Estimates, from a fitted model

The ML-estimated formation enthalpy per atom shown by Hf0.8924Ti0.0276Se is -1.1 eV/atom. The ML-estimated formation enthalpy per atom shown by Eu5Sn3 is -0.9 eV/atom. The ML-estimated formation enthalpy per atom shown by CuH2N (I-4) is -0.08 eV/atom. The ML-estimated formation enthalpy per atom shown by Y3Er4NbSe2O11 is -3.4 eV/atom. The ML-estimated formation enthalpy per atom shown by Mg2C (dimagnesium carbide) is -0.11 eV/atom. The ML-estimated formation enthalpy per atom shown by NaScH2CO5 is -2.1 eV/atom. The ML-estimated formation enthalpy per atom shown by Zr3SnN is -1.1 eV/atom.